ML estimates for known or invented materials (not calculations)

Sn2PdP3 [No. 44] / ML-r2SCAN / stiffness coefficient c66: 22 GPa
ClH6VAs2O8 [No. 2] / ML-r²SCAN+U / E(next same-spin CB) − E(lowest CB): 0.3 eV
MgZnSn2As4 [I-4], at 300 K / ML-r2SCAN / median group velocity v_g of the heat carriers: 2.2 km/s
Ca2La4Cd3Ni3N6 [Pmmm] / ML-r2SCAN / N(E_F): 0.26 per eV per atom
ZnKRb2Cl5 [No. 140] / ML-r²SCAN+rVV10 shifted to the HSE06 gap / direct optical absorption coefficient α at λ = 589 nm: 0 per μm
Hf6Si2Te [No. 189] / ML-r2SCAN / lowest plasmon excitation energy: 18 eV
Zn7Fe5Sc [No. 44] / ML-r2SCAN / 550 nm reflectance: 55 %
SrRu3Si8 [P-4m2] / ML-r2SCAN / N(E_F): 0.25 per eV per atom